{"formula": "cubic YPtSb (100)/cubic AgBr (100) interface", "xc": "ML-r2SCAN+rVV10", "remark": "this method failed a lab check", "separation work [J/m2]": 1.16}
{"formula": "I41/amd Mg2NF(001) on I4/mcm Mo5Si3(101)", "xc": "ML-r2SCAN+rVV10", "remark": "this method failed a lab check", "separation work [J/m2]": 1.95}
{"formula": "trigonal HfTe2 (0001)/rhombohedral TlBiS2 (01-12) interface", "xc": "ML-r2SCAN+rVV10", "remark": "this method failed a lab check", "separation work [J/m2]": 0.30}
{"formula": "tetragonal Sr4As2O (101)/HfO2 (100) [Pca2_1] interface, coincidence cell 2", "xc": "ML-r2SCAN+rVV10", "remark": "this method failed a lab check", "separation work [J/m2]": 1.22}
{"formula": "F-43m GaSb(110) on P63/mmc InSe(0001)", "xc": "ML-r2SCAN+rVV10", "remark": "this method failed a lab check", "separation work [J/m2]": 0.20}
{"formula": "rhombohedral B (11-20)/monoclinic InTaO4 (010) interface", "xc": "ML-r2SCAN+rVV10", "remark": "this method failed a lab check", "separation work [J/m2]": 2.63}
{"formula": "orthorhombic SrRuO3 (010)/orthorhombic GeSe (100) interface", "xc": "ML-r2SCAN+rVV10", "remark": "this method failed a lab check", "separation work [J/m2]": 1.44}
{"formula": "Fm-3m BaO(100) on I-42d MgGeAs2(100)", "xc": "ML-r2SCAN+rVV10", "remark": "this method failed a lab check", "separation work [J/m2]": 0.95}